# Estimates from a network trained on simulations for materials that may not exist

InLa₂Mg₂ (space group #127)
functional: ML-r2SCAN
shear modulus: 22.4 GPa